Values estimated by a neural network for materials that may not exist (not simulated directly)

[ML-DFT (r2SCAN)] MgV3Tc2B12 in P3m1: bulk modulus K = 267 GPa
[ML-DFT (PBEsol)] Sc2MoP2C in I-4m2: bulk modulus K = 151 GPa
[ML-DFT (r2SCAN)] MgRhGa in I4mm: bulk modulus K = 113 GPa
[ML-DFT (r2SCAN)] ZrMn in Pm-3m: bulk modulus K = 74 GPa
[ML-r²SCAN+U] Sr4RuTaO8 in Cmmm: bulk modulus K = 133 GPa
[ML-r²SCAN+U] Mg15O16 in Immm: bulk modulus K = 156 GPa
[ML-r²SCAN+rVV10] Ba2Cu2HfS5 in C2/m: bulk modulus K = 64 GPa
[ML-r²SCAN+U] Na2ZnNiF6 in P2_1/c: bulk modulus K = 83 GPa
[ML-DFT (r2SCAN)] SrCdGa4O8 in Imm2: bulk modulus K = 97 GPa
[ML-DFT (r2SCAN)] Y3AsO3 in C2/m: bulk modulus K = 108 GPa
[ML-DFT (r2SCAN)] HfPd2 in Immm: bulk modulus K = 173 GPa
[ML-r²SCAN+U] ZnMn2GaO6 in P1: bulk modulus K = 199 GPa